# Properties predicted by machine learning for possibly hypothetical materials (not calculations)

crystalline NbZrC2/a-HfSiO4 by ML-r2SCAN meta-GGA (remark: a learned potential made the glass) -> rigid work of separation 1.18 J m-2
Ir3Ru/a-SiO2 by ML-r2SCAN meta-GGA (remark: a learned potential made the glass) -> rigid work of separation 0.66 J m-2